Estimates, from a fitted model

For each compound: ML-estimated hardness [GPa]; ML-estimated melting point T_m [K]; ML-estimated volume per atom [Å³/atom]; ML-estimated ΔH_f [eV/atom]
ZrN0.9504As0.0096 is 18, 3315, 12.12, -1.91
ZrTaTiMnNb is 5.5, 1688, 17.57, -0.11
YBeCuS3 is 3.7, 1449, 18.03, -1.46
BaNaLuS3 is 2.4, 1745, 24.8, -2.16
Fm-3m VAg2Sn is 1.8, 1110, 17.68, 0.03
SmOs3P is 9, 2242, 16.21, -0.48
Mn2.66Si1.8Ge0.2Ru5 is 10, 1990, 13.03, -0.42
HoFeB4 is 19, 2365, 9.54, -0.63